Estimates, from a fitted model

# ML-estimated fundamental gap [electron-volts]; ML-estimated bulk modulus K [GPa]; ML-estimated static relative permittivity; ML-estimated hardness [gigapascals]
Na1.8Ca1.2CdSb2 = 0.92 34 18.2 2.35
Cs0.1Rb0.9ClO4 = 7.82 18 5.6 0.66
K2SnP2 = 1.63 23 10.2 2.00
Nd0.9Dy0.1V2BiO8 = 2.65 100 22.2 4.83
RbCeZnS3 = 2.62 31 10.0 1.86
BaGeS3 = 3.06 30 10.5 2.16
Cu6Hg2Ge3Te3S8 = 1.16 67 14.9 2.47
Cu1.63Zn0.25Mn0.74Fe0.38BO5 = 1.87 130 10.3 7.8
Sr2Sm6H4O13 = 4.86 100 19.6 6.6
InHg4As1.3Br4.7 = 2.20 22 15.5 0.73
Cs4In2Te19Hg2Si6 = 1.37 17 11.2 1.52
CsZn4Ga5S12 = 3.40 41 9.0 3.37
NaNd3O5 = 4.75 110 22.3 6.8
BaB2Te4 = 1.71 22 11.1 2.02
Zn2BiPO6 = 3.31 90 16.1 4.98
Cs3.9Rb0.1HgSe4HO0.5 = 1.78 15 8.8 0.82